| Formula | Symmetry | Method | Remark | Result |
|---|---|---|---|---|
| non-crystalline Zr₀.₇₂Si₀.₁₅Ca₀.₁₃O₀.₇₄₈N₀.₇₄₈ | - | ML-r2SCAN+rVV10 | a learned potential made the glass | Young's modulus 135 GPa |
| Rb3CaNb3O7 | P-62m | ML-DFT (PBEsol) | - | formation energy -2.32 eV per atom |
| F-43m ZnTe(110) on I41/a SrZnF4(001) | - | ML-r2SCAN+rVV10 with HSE06 band edges | - | valence offset (film less substrate) 5.14 eV |
| Ag(100) contact to single-layer MoSe₂ | - | ML-r2SCAN+rVV10 with HSE06 band edges | this method failed a lab check | electron barrier 0.53 eV |